Properties predicted by machine learning for real and hypothetical materials (not calculations).

With ML-r2SCAN, we obtain for monoclinic NiY₂Pr₂S₃ (P2₁, no. 4) a plasma energy of 1.91 eV.
With ML-r2SCAN, we obtain for a neutral O vacancy in SrSi(AsO4)2 (C2/m) (O-rich) an E_form of 2.00 eV.